Output of a DFT surrogate for materials that may not exist (not simulated directly)

Compound, Space group, Case, Method, Electron affinity [eV]
ScGa3N4(11-1) surface, No. 8, from the bulk band edges, ML-HSE06, 2.35